## Ti-Ni-Pt compound TiNiPt3 (space group P6_3mc)
ML-DFT-r2SCAN results
energy of formation: -0.65 eV per atom

## HfTa8Pt8AuAl9 (space group P31m)
ML-DFT-r2SCAN results
energy of formation: -0.78 eV per atom

## hafnium tantalum cobalt silicide Hf2Ta4Co6Si (space group R-3m)
ML-DFT-r2SCAN results
energy of formation: -0.31 eV per atom

## W3AuC (space group Fmmm)
ML-DFT-r2SCAN results
energy of formation: 0.12 eV per atom

## PrZrSe2N (space group P2_1/c)
ML-DFT-r2SCAN results
energy of formation: -1.91 eV per atom

## Be15Cd16MnO16Se16 (space group P1)
ML-DFT-r2SCAN results
energy of formation: -1.50 eV per atom

## PtSi6W7 (space group P31c)
ML-DFT-HSE06 results
energy of formation: -0.17 eV per atom

## gadolinium titanium niobate (space group Pna2_1)
ML-DFT-r2SCAN results
energy of formation: -3.39 eV per atom